These calculated values have been blurred a little, so none is exact

approximate HSE06 hybrid DFT predicts that In on Ga's site next to a vacancy of Ga in wurtzite GaN [P63mc] (remark: In_Ga–v_Ga can rearrange into a lower defect) has an association energy ((In_Ga-v_Ga)[−] from In_Ga[0] + v_Ga[−], energy released on pairing) of 0.5 eV. approximate HSE06 hybrid DFT gives a complex of N incorporated on the O sublattice and Ta incorporated on the Hf sublattice in HfO₂ [#29] (remark: some electrons of N_O–Ta_Hf(-3) may be the host's own; some electrons of N_O–Ta_Hf(-4) may be the host's own) an E(3−/4−) - E_VBM of 5.25 eV.